Surrogate-model predictions

Compound & Space group & System & Functional & Remark & Result \\
\hline
wurtzite ZnO & - & In_Zn-F_i complex & ML-HSE06 & shallow levels aren't counted & position of the +1/0 level above the VBM 0.02 eV \\
α-Al2O3 & R-3c & first-neighbour pair formed by Ge on the Al sublattice and substitutional Te on the O site & estimated HSE06 & shallow levels aren't counted & thermodynamic charge transition level (-1/-3) from the valence band 7.59 eV \\
wurtzite AlN & - & complex of Ba in place of one Al atom and Li in place of one Al atom & surrogate HSE06 & shallow levels aren't counted & +1/0 charge-state transition energy above the VBM 1.12 eV \\
monoclinic ZrO2 & P21/c & Ta on Zr's site next to interstitial vanadium (V, which isn't a vacancy) & ML-HSE06 & shallow levels aren't counted & transition level above valence band (+4/+3) 2.19 eV \\